Values estimated by a neural network for known or invented materials (not calculations):

With ML-r²SCAN+rVV10, we obtain for Ba3P2O8 [R-3m, no. 166] a conduction-band effective mass of 1.28 m_0.
With ML-r²SCAN+rVV10, we obtain for GaLiNa2Sb2 [P21/m, no. 11] a conduction-band effective mass of 0.41 m_0.
With ML-r²SCAN+U, we obtain for NiCuZnLa4O10 [R3, no. 146] a conduction-band effective mass of 1.96 m_0.
With ML-r²SCAN+rVV10, we obtain for C18H12ClN2O2Ca [P-1, no. 2] a conduction-band effective mass of 6.3 m_0.
Calculations on Bi3NF6 [Pbcm] with ML-r2SCAN yield a conduction-band effective mass of 0.73 m_0.
With ML-r2SCAN, we obtain for CaCO3 [P21/m, no. 11] a conduction-band effective mass of 1.50 m_0.
With ML-r2SCAN, we obtain for TiCaLiNa8P5 [P2/c, no. 13] a conduction-band effective mass of 3.2 m_0.
Calculations on Cu2WTe4 [I-42m] with ML-r2SCAN yield a conduction-band effective mass of 1.11 m_0.
Calculations on Na3Ca2Tl2GeCl11 [Imma] with ML-r²SCAN+rVV10 yield a conduction-band effective mass of 1.23 m_0.
With ML-r²SCAN+U+rVV10, we obtain for NpFr2Br6 [Fm-3m, no. 225] a conduction-band effective mass of 10.3 m_0.
Calculations on RuZr3MgO8 [C2/m, no. 12] with ML-r²SCAN+U yield a conduction-band effective mass of 2.57 m_0.
With ML-r²SCAN+rVV10, we obtain for Cs2BaBr6 [P-1] a conduction-band effective mass of 6.8 m_0.